Estimates for ideal, clean interfaces

According to ML-r2SCAN+rVV10, cubic YSb(100) covered by fcc Pd(100) has an interfacial work of separation of 2.9 J/m2.

At the ML-r2SCAN+rVV10 level, tetragonal CuGaSe2(110) covered by rock-salt HgPo(110) (remark: this method failed a lab check: work of separation) shows an interfacial work of separation of 0.6 J/m2.

At the ML-r2SCAN+rVV10 level, tetragonal BaSrTi2O6(110) [perovskite (100)] covered by hexagonal Zn(0001) (remark: this method failed a lab check: work of separation) shows an interfacial work of separation of 0.8 J/m2.

At the ML-r2SCAN+rVV10 level, Pm-3n V3Sb(110) on Pnma BaCl2(100) (remark: this method failed a lab check: work of separation) shows an interfacial work of separation of 0.9 J/m2.

According to ML-r2SCAN+rVV10, the C-terminated Ti3AlC(111)–AgMg(110) interface (remark: this method has passed no lab check, and failed one on pairs that react) has an interfacial work of separation of 2.8 J/m2.

According to ML-r2SCAN+rVV10, 1T'-MoTe2(001) covered by tetragonal TaTe4(100) has an interfacial work of separation of 0.3 J/m2.

According to ML-r2SCAN+rVV10, tetragonal TiAl(101) covered by C40 NbGe2(10-11) has an interfacial work of separation of 3.1 J/m2.

At the ML-r2SCAN+rVV10 level, tetragonal AgIn5Se8(001) covered by tetragonal Ba3TiS5(001) shows an interfacial work of separation of 0.6 J/m2.